A fitted model's guesses for possibly hypothetical materials

ML-r2SCAN+rVV10 run on amorphous Nb–B–O (21.1 at.% Nb, 10.4 at.% B and 68.5 at.% O) (remark: a learned potential made the glass) finished: density ρ = 3.64 g/cm3
ML-r2SCAN run on Ti6N (0001) in P-31c, #163 finished: vacuum work function = 4.52 eV
ML-r2SCAN run on CaIr2O5 in P2_1/m, #11, neutral missing O atom (v_O), O-rich growth conditions finished: ΔEf = 2.89 eV
ML-r2SCAN+rVV10 run on SrLa2Te4 in Imma, (011) surface, from the bulk band edges finished: IP = 5.14 eV
ML-r2SCAN run on amorphous Sn–Hf–Zn–O (31 at.% Sn, 1.7 at.% Hf, 1 at.% Zn and 66.3 at.% O) (remark: a learned potential made the glass) finished: zero-frequency dielectric constant = 14.9
ML-r2SCAN+rVV10 run on I4/mmm In(110) on R-3 CaMgC2O6(10-14) (remark: this method failed a lab check) finished: work of separation = 0.32 J/m^2
ML-HSE06 + SOC run on Ga0.125Al0.875As/In0.3125Al0.6875As0.1875P0.8125 heterojunction grown on Si0.75Ge0.25(001) (remark: this method failed a lab check) finished: hole barrier from Al0.875Ga0.125As into In0.3125Al0.6875As0.1875P0.8125 = 0.27 eV
ML-r2SCAN+U+rVV10 run on MgZrO3 in P63/m finished: elastic shear modulus = 38.4 GPa